Surrogate-model predictions

Compound	Theory	Remark	Result
half-Heusler TmNiSb(100)/orthorhombic As2O5(100) junction	surrogate r2SCAN+rVV10	-	work per unit area to separate the interface into two free surfaces 3.11 J m-2
AgMg(110)/WO3(−101) (monoclinic tungsten trioxide type) interface	surrogate r2SCAN+rVV10	this method failed a lab check: a work of adhesion's change between two substrates	reversible work per unit area to separate the interface into two free surfaces 1.28 J m-2
TiSi2(010) [Cmcm]/orthorhombic La3TaO7(100) junction	surrogate r2SCAN+rVV10	this method failed a lab check: work of separation	work per unit area to separate the interface into two free surfaces 1.56 J m-2
ε-Cu15Si4(110)/hexagonal close-packed Os(10-11) junction	surrogate r2SCAN+rVV10	-	work per unit area to separate the interface into two free surfaces 4.89 J m-2
tetragonal Hf2Si(001)/zinc-blende AgI(100) junction	surrogate r2SCAN+rVV10	this method failed a lab check: work of separation	work per unit area to separate the interface into two free surfaces 2.15 J m-2
trigonal ZrTe2(0001)/Pu2C3-type Y2C3(110) junction	surrogate r2SCAN+rVV10	-	work per unit area to separate the interface into two free surfaces 1.52 J m-2
hexagonal Pt2Ge(10-10)/tetragonal K2PtCl4(201) junction	surrogate r2SCAN+rVV10	this method failed a lab check: work of separation	work per unit area to separate the interface into two free surfaces 0.55 J m-2
hexagonal WN(10-10)/rhombohedral Pt2Te3(0001) junction	surrogate r2SCAN+rVV10	-	work per unit area to separate the interface into two free surfaces 0.51 J m-2
orthorhombic Ru4Si3(001)/orthorhombic ScGe(010) junction	surrogate r2SCAN+rVV10	-	work per unit area to separate the interface into two free surfaces 3.4 J m-2
P-6m2 ZrTe(10-11) on Fm-3m NaCl(100)	surrogate r2SCAN+rVV10	this method failed a lab check: work of separation	work per unit area to separate the interface into two free surfaces 0.4 J m-2
orthorhombic SrGd2O4(001)/cubic ZnSe(110) junction	surrogate r2SCAN+rVV10	-	work per unit area to separate the interface into two free surfaces 0.57 J m-2
cubic Nb3Al2C(100)/rhombohedral BaSnF6(01-12) junction	surrogate r2SCAN+rVV10	this method failed a lab check: work of separation	work per unit area to separate the interface into two free surfaces 1.41 J m-2
Li(110)/TiSi2(010) (C49 structure) interface	surrogate r2SCAN+rVV10	this method has passed no lab check, and failed one on pairs that react	reversible work per unit area to separate the interface into two free surfaces 1.92 J m-2
tetragonal TiSb2(112)/monoclinic CaGa4O7(100) junction	surrogate r2SCAN+rVV10	this method failed a lab check: work of separation	work per unit area to separate the interface into two free surfaces 1.61 J m-2
orthorhombic CaAg(001)/cubic ZrRu(100) junction	surrogate r2SCAN+rVV10	-	work per unit area to separate the interface into two free surfaces 2.86 J m-2
Y(0001)/RhSi(001) (FeSi type) interface	surrogate r2SCAN+rVV10	this method has passed no lab check, and failed one on pairs that react	reversible work per unit area to separate the interface into two free surfaces 3.4 J m-2
cubic HfRu(110)/trigonal Si3N4(10-10) junction	surrogate r2SCAN+rVV10	this method failed a lab check: work of separation	work per unit area to separate the interface into two free surfaces 3.71 J m-2
B32 LiGa(100)/cubic CdSe(100) junction	surrogate r2SCAN+rVV10	this method failed a lab check: work of separation	work per unit area to separate the interface into two free surfaces 1.36 J m-2
MgCu2-type ScNi2(110)/cubic LiBr(100) junction	surrogate r2SCAN+rVV10	this method failed a lab check: work of separation	work per unit area to separate the interface into two free surfaces 0.78 J m-2
Fm-3m Rb2O(110) on P-4m2 InGaAs2(100) [zincblende (110)]	surrogate r2SCAN+rVV10	-	work per unit area to separate the interface into two free surfaces 0.84 J m-2
Fm-3m MgO(100) on R-3m AgScO2(01-12)	surrogate r2SCAN+rVV10	-	work per unit area to separate the interface into two free surfaces 0.85 J m-2
hexagonal Mg(0001)/trigonal TiTe2(0001) junction	surrogate r2SCAN+rVV10	-	work per unit area to separate the interface into two free surfaces 0.73 J m-2
Cmcm ZrGe2(010) on P-6m2 ZrTe(11-20)	surrogate r2SCAN+rVV10	-	work per unit area to separate the interface into two free surfaces 2.2 J m-2
cubic GaSb(111)A/cubic SrCl2(111) junction	surrogate r2SCAN+rVV10	-	work per unit area to separate the interface into two free surfaces 0.22 J m-2